Rough figures, taken from calculations and perturbed at random

baddeleyite-type hafnium(IV) oxide, S_O–Mg_Hf center by approximate HSE06 -> binding energy for EF at midgap (energy cost of separating the pair) 1.09 eV
ZB gallium monoarsenide, Si_As–N_As center by approximate HSE06 -> binding energy for neutral defects (energy cost of separating the pair) -0.78 eV
4H-carborundum, vanadium-for-silicon substitution next to a beryllium-for-silicon substitution by approximate HSE06 -> binding energy for neutral defects (energy cost of separating the pair) 1.35 eV
alpha-aluminum(III) oxide, Hᵢ–V_O center by approximate HSE06 (remark: the atom fills the vacancy) -> binding energy for (V_O–Hᵢ)[1+] from V_O[0] + Hᵢ[1+] (energy cost of separating the pair) 3.7 eV
wurtzite GaN in P63mc, As on N's site next to Zn on Ga's site by approximate HSE06 (remark: As_N–Zn_Ga can rearrange into a lower defect) -> binding energy for neutral defects (energy cost of separating the pair) 1.17 eV
ordered Hf₀.₅Zr₀.₅O₂ in #7, Ti_Hf–Mg_Hf center, an ordered alloy by approximate HSE06 -> ε(3-/4-) − Ev 5.52 eV
β-gallium sesquioxide, V_Ga–Mg_Ga center by approximate HSE06 (remark: Mg_Ga–v_Ga(0) can rearrange into a lower defect; Mg_Ga–v_Ga can rearrange into a lower defect; v_Ga can rearrange into a lower defect) -> binding energy for neutral defects (energy cost of separating the pair) 0.56 eV
zincblende zinc telluride in #216, interstitial hydrogen (Hᵢ) diffusion, singly positive by approximate r2SCAN -> migration barrier in all three dimensions 0.3 eV
BN (boron nitride) in #216, C_B–Be_B center by approximate HSE06 -> binding energy for (Be_B–C_B)[0] from Be_B[1-] + C_B[1+] (energy cost of separating the pair) 1.07 eV
A-type lanthanum sesquioxide, V_La–N_O center by approximate HSE06 -> binding energy for (N_O–V_La)[3-] from N_O[0] + V_La[3-] (energy cost of separating the pair) 0.25 eV
TiO2 in I41/amd, B migration by the interstitial mechanism, anatase, charge +3 by approximate HSE06 -> migration barrier in all three dimensions 0.6 eV
monoclinic zirconium(IV) oxide in #14, Sr_Zr–Nb_Zr center by approximate HSE06 -> binding energy for (Nb_Zr–Sr_Zr)[3-] from Nb_Zr[1-] + Sr_Zr[2-] (energy cost of separating the pair) -0.11 eV
quartz (silicon(IV) oxide) in #154, Mg_Si–B_Si center by approximate HSE06 -> ε(1-/2-) − Ev 3.78 eV
MgO in Fm-3m, F on O's site next to a vacancy of O by approximate HSE06 -> ε(2+/1+) − Ev 3.12 eV
zincblende gallium monophosphide, V_P–O_P center by approximate HSE06 (remark: O_P–v_P(-1) can rearrange into a lower defect; the host may rearrange around O_P–v_P(-1); O_P–v_P can rearrange into a lower defect; v_P can rearrange into a lower defect) -> binding energy for (O_P–V_P)[1-] from O_P[0] + V_P[1-] (energy cost of separating the pair) 1.49 eV
Y3Al5O12 in Ia-3d, Au migration by the interstitial mechanism, garnet, charge -1 by approximate r2SCAN (remark: r2SCAN's barrier changed by +0.37 eV from the smaller supercell to the larger, so it may not be converged in the cell's size; In r2SCAN a form with the displaced host atom further from the guest, or the host further rearranged, lies up to 0.9 eV below the lowest compact form) -> migration barrier in all three dimensions 1.26 eV